| crystal | symmetry | theory | clamped-ion dielectric permittivity ε(∞) |
|---|---|---|---|
| Al₂As₄GeMg | I4̄2m | ML-HSEsol | 8.9 |